Estimates for ideal, clean interfaces

estimated r2SCAN+rVV10 gives a Ru7B3(10-10) (P63mc)/WC(10-10) (P-6m2) stack a work of separation (WoS) of 4.75 J/m2.

estimated r2SCAN+rVV10 predicts that Fm-3m Pt(110) on P-3m1 CaO2H2(0001) (remark: this method failed a lab check: work of separation) has a work of separation (WoS) of 0.6 J/m2.

estimated r2SCAN+rVV10 predicts that a PtGe(011) (Pnma)/Ir(110) (Fm-3m) stack has a work of separation (WoS) of 3.53 J/m2.

estimated r2SCAN+rVV10 gives Fm-3m HoTe(100) on Pbcm CaNb2O4(100) (remark: this method failed a lab check: work of separation) a work of separation (WoS) of 1.11 J/m2.

estimated r2SCAN+rVV10 gives a B13C2(0001) (R-3m)/Ir(111) (Fm-3m) stack a work of separation (WoS) of 5.67 J/m2.

estimated r2SCAN+rVV10 predicts that a MoP(0001) (P-6m2)/RuO2(101) (P42/mnm) stack has a work of separation (WoS) of 4.45 J/m2.

estimated r2SCAN+rVV10 predicts that a LaS(100) (Fm-3m)/LaRh(010) (Cmcm) stack has a work of separation (WoS) of 1.48 J/m2.

estimated r2SCAN+rVV10 predicts that a TiSi(001) (Pnma)/LiI(111) (Fm-3m) stack (remark: this method failed a lab check: work of separation) has a work of separation (WoS) of 0.63 J/m2.

estimated r2SCAN+rVV10 predicts that Cmcm BaPd(010) on Fm-3m Co(111) has a work of separation (WoS) of 1.7 J/m2.

estimated r2SCAN+rVV10 gives a SrMg(110) (Pm-3m)/Mo5Si3(110) (I4/mcm) stack a work of separation (WoS) of 2.17 J/m2.

estimated r2SCAN+rVV10 gives a HoHg(110) (Pm-3m)/Bi12SiO20(110) (I23) stack (remark: this method failed a lab check: work of separation) a work of separation (WoS) of 2.64 J/m2.

estimated r2SCAN+rVV10 predicts that Pm-3m Ni3Ge(111) on Pnnm RuP2(010) (remark: this method failed a lab check: work of separation) has a work of separation (WoS) of 3.09 J/m2.

estimated r2SCAN+rVV10 predicts that a MoSi2(001) (I4/mmm)/PdTe(10-10) (P63/mmc) stack has a work of separation (WoS) of 1.71 J/m2.

estimated r2SCAN+rVV10 gives a P2O5(100) (Pnma)/BeS(100) (F-43m) stack a work of separation (WoS) of 0.62 J/m2.

estimated r2SCAN+rVV10 predicts that a GdScO3(100) (Pnma)/SnTe(110) (Fm-3m) stack has a work of separation (WoS) of 0.54 J/m2.

estimated r2SCAN+rVV10 gives Fm-3m Rh(111) on P-3m1 Ba3MgNb2O9(11-20) (remark: this method failed a lab check: work of separation) a work of separation (WoS) of 1.47 J/m2.

estimated r2SCAN+rVV10 gives Im-3m Ta(110) on Pm-3n V3Sb(111) a work of separation (WoS) of 4.24 J/m2.

estimated r2SCAN+rVV10 gives Fd-3m LaRh2(100) on I4/mmm TiH2(101) a work of separation (WoS) of 2.61 J/m2.

estimated r2SCAN+rVV10 predicts that a V2C(110) (Pbcn)/Mo3Ge(100) (Pm-3n) stack has a work of separation (WoS) of 5.07 J/m2.

estimated r2SCAN+rVV10 predicts that I-42d AgAlSe2(110) on R-3 CaSnO3(10-14) has a work of separation (WoS) of 1.19 J/m2.

estimated r2SCAN+rVV10 predicts that a TaS3(10-1) (P21/m)/FeCo(110) (Pm-3m) stack has a work of separation (WoS) of 1.7 J/m2.

estimated r2SCAN+rVV10 gives an IrSi(011) (Pnma)/Rh(111) (Fm-3m) stack a work of separation (WoS) of 3.93 J/m2.

estimated r2SCAN+rVV10 predicts that a Ni3N(11-21) (P6322)/SrCaGe(001) (Pnma) stack (remark: this method failed a lab check: work of separation) has a work of separation (WoS) of 2.12 J/m2.

estimated r2SCAN+rVV10 predicts that a MoB(001) (I41/amd)/Sn(110) (I41/amd) stack has a work of separation (WoS) of 2.06 J/m2.